Rough figures, taken from calculations and perturbed at random

approximate HSE06 predicts that the Ti_Zr substitutional defect adjacent to interstitial F in monoclinic ZrO2 [P21/c] (remark: Ti_Zr–F_i can rearrange into a lower defect; F_i can rearrange into a lower defect) has a binding energy for Ti_Zr(-1) + F_i(-1) → Ti_Zr–F_i(-2) of 0.62 eV. approximate HSE06 predicts that the Sn_Ga substitutional defect adjacent to the Si-on-Ga substitution in InGaZnO4 [P2/m] (an ordered alloy) has an energy released by the reaction Si_Ga(+1) + Sn_Ga(+1) → Si_Ga–Sn_Ga(+2) of -0.18 eV. approximate HSE06 gives an O_i interstitial beside O substituting for C in 4H-SiC a E_B (neutral) of 4.96 eV. approximate HSE06 predicts that the O_N-P_N complex in wurtzite GaN [P63mc] has a pair binding energy for a Fermi level at mid-gap of -0.16 eV. approximate HSE06 gives Bi at a Si site paired with the Si vacancy in diamond cubic Si [Fd-3m] a fixed-charge binding energy (q = +1) of 1.42 eV. approximate HSE06 gives substitutional Ga on the Al site directly beside the Mg_Al substitutional defect in wurtzite AlN a binding energy for all-neutral constituents of -0.35 eV.